Machine-learning estimates, not calculations

crystal & symmetry & case & functional & remark & result \\
\hline
CaF2 & - & Be on interstitial sites, q = +2, fluorite-type & surrogate r2SCAN & - & migration enthalpy 1.37 eV \\
zinc-blende CdTe & - & 1NN complex of the Si-on-Te substitution with one I atom in place of a host Te atom & ML-HSE06 & - & binding energy of the complex formed via I_Te(+1) + Si_Te(0) → I_Te–Si_Te(+1) 0.25 eV \\
diamond cubic Si & - & nickel atom at an interstitial site beside palladium at a silicon site & estimated HSE06 & shallow levels aren't counted & transition level above valence band (+1/0) 0.27 eV \\
bixbyite Sc2O3 & - & complex of Ba replacing a Sc atom and a Na_i interstitial & ML-predicted HSE06 & shallow levels aren't counted & +2/+1 level below the conduction band minimum 5.04 eV \\
monoclinic ZrO2 & P21/c & nearest-neighbor pair of a Mn interstitial and Fe substituting for Zr & ML-predicted HSE06 & - & energy released by the reaction Fe_Zr(-1) + Mn_i(+1) → Fe_Zr–Mn_i(0) 1.28 eV \\
zinc-blende ZnS & - & Hf_int with charge +2 & estimated r2SCAN & - & long-range migration barrier 1.29 eV \\
HfZrO4 & Pc & substitutional fluorine on the oxygen sublattice paired with sulfur replacing an oxygen atom, an ordered alloy & ML-predicted HSE06 & shallow levels aren't counted & transition level above valence band (+5/+3) 1.38 eV \\
diamond & - & Cu_i defect and Sc occupying one C site side by side & ML-estimated HSE06 & - & binding energy (positive if they attract) (between neutral defects) 4.11 eV \\
α-quartz SiO2 & - & substitutional lithium on the silicon sublattice beside aluminum on the silicon site & ML-predicted HSE06 & - & fixed-charge binding energy for Al_Si(+1) + Li_Si(+1) → Al_Si–Li_Si(+2) 1.64 eV \\
Mo & - & In on Mo moving with a neighbouring V_Mo, bcc & estimated r2SCAN & - & migration energy 1.69 eV \\
wurtzite GaN & - & Sb_Ga substitution paired with a Ni atom at an interstitial site & surrogate HSE06 & - & binding energy at E_F = the conduction band's bottom 0.38 eV \\
monoclinic HfO2 & - & complex of As on the Hf site and substitutional Y on the Hf sublattice & ML-predicted HSE06 & shallow levels aren't counted & energy of the +1/0 transition above the valence band top 0.5 eV \\